P-6c2 BaTiSi3O9(0001) on Pm-3m LaAlO3(110) by ML-r²SCAN+rVV10 with HSE06 band edges => E_v(BaTiSi3O9) - E_v(LaAlO3) -0.46 eV